Surrogate-model predictions

estimated r2SCAN+rVV10 predicts that hexagonal Re(0001)/tetragonal PtS(112) (remark: this method failed a lab check: work of separation) has a W_sep of 2.93 J/m^2.
estimated r2SCAN+rVV10 gives hexagonal TaSi₂(0001)/trigonal BaMg₂Sb₂(0001) (remark: this method failed a lab check: work of separation) a W_sep of 1.78 J/m^2.
estimated r2SCAN+rVV10 predicts that cubic LiTl(111)/InSe(0001) (P6̄m2) (remark: this method failed a lab check: work of separation) has a W_sep of 0.58 J/m^2.
estimated r2SCAN+rVV10 predicts that C2/c Ta6S(100) on Pnma Ru2Si(010) has a W_sep of 4.23 J/m^2.
estimated r2SCAN+rVV10 predicts that orthorhombic Cu₂SnTe₃(101)/cubic Ta(111) has a W_sep of 3.32 J/m^2.
estimated r2SCAN+rVV10 predicts that P21/c Pt5Se4(001) on Cmcm HfTe5(021) has a W_sep of 0.48 J/m^2.
estimated r2SCAN+rVV10 gives hexagonal WN(101̄2)/orthorhombic K₂PtS₂(011) (remark: this method failed a lab check: work of separation) a W_sep of 1.71 J/m^2.
estimated r2SCAN+rVV10 predicts that hexagonal Os(0001)/orthorhombic Si₂CN₄(100) (remark: this method failed a lab check: work of separation) has a W_sep of 2.21 J/m^2.
estimated r2SCAN+rVV10 predicts that Ni(111) on Zr-ended ZrB2(0001) (aluminium diboride structure) (remark: this method has passed no lab check, and failed one on pairs that react) has a W_sep of 5.05 J/m^2.
estimated r2SCAN+rVV10 predicts that cubic LaPd₃(100)/cubic TiRu(100) has a W_sep of 5.21 J/m^2.
estimated r2SCAN+rVV10 gives trigonal La₂O₂S(0001)/cubic BaTe(100) a W_sep of 0.6 J/m^2.
estimated r2SCAN+rVV10 gives cubic BaF₂(111)/trigonal Tm₂O₂S(0001) a W_sep of 0.62 J/m^2.
estimated r2SCAN+rVV10 predicts that tetragonal TiAl(001)/cubic InSb(100) (remark: this method failed a lab check: work of separation) has a W_sep of 3.16 J/m^2.
estimated r2SCAN+rVV10 gives Pbcn W2C(010) on Pmmn Cu3Al(100) a W_sep of 4.02 J/m^2.
estimated r2SCAN+rVV10 gives hexagonal AuSn(0001)/cubic CuCl(110) (remark: this method failed a lab check: work of separation) a W_sep of 0.87 J/m^2.
estimated r2SCAN+rVV10 predicts that tetragonal Sr₃Ti₂O₇(001)/cubic MgSe(100) has a W_sep of 1.22 J/m^2.
estimated r2SCAN+rVV10 gives cubic Au(111)/tetragonal Ta₂Si(101) a W_sep of 3.16 J/m^2.
estimated r2SCAN+rVV10 predicts that rhombohedral Sb(0001)/hexagonal ZnS(0001)A (remark: this method failed a lab check: work of separation) has a W_sep of 0.46 J/m^2.
estimated r2SCAN+rVV10 gives a film of Os(0001) on SrMoO₄(112) (remark: this method failed a lab check: a work of adhesion's change between two substrates) a W_sep of 0.9 J/m^2.
estimated r2SCAN+rVV10 gives cubic YMg(100)/orthorhombic Cr₃C₂(001) a W_sep of 3.06 J/m^2.
estimated r2SCAN+rVV10 gives cubic VRh₃(100)/cubic LiF(100) (remark: this method failed a lab check: work of separation) a W_sep of 0.5 J/m^2.
estimated r2SCAN+rVV10 predicts that tetragonal CoSn₂(100)/orthorhombic BaCu₂Se₂(100) (remark: this method failed a lab check: work of separation) has a W_sep of 1.36 J/m^2.
estimated r2SCAN+rVV10 gives Pnma TiSi(001) on P-3m1 HfS2(0001) (remark: this method failed a lab check: work of separation) a W_sep of 0.92 J/m^2.
estimated r2SCAN+rVV10 gives P63/mmc NiSb(10-10) on P63/mmc Co(10-10) a W_sep of 2.76 J/m^2.